Values estimated by a neural network (not first-principles results).

Crystal & Space group & Method & Gap slope with pressure [meV/GPa] \\
\hline
K2TeH6 & Fm-3m & ML-r2SCAN+rVV10 & -82 \\
Sr$_2$GeTe$_4$ & P2$_1$/m & ML-r2SCAN+rVV10 & -115 \\
LaY$_2$BiO$_6$ & R3c & ML-r2SCAN & 0 \\
ScAgSeS & P2$_1$ & ML-r2SCAN & -31 \\
PdRuO$_4$ & I4$_1$md & ML-r2SCAN+U & -2 \\
CsNa$_4$Ca$_2$Lu$_9$O$_{18}$ & C2/m & ML-r2SCAN & 19 \\
cadmium orthogermanate & P2$_1$/m & ML-r2SCAN & 22 \\
Mg2Al3CdP3Se3 & P-6 & ML-r2SCAN & 6 \\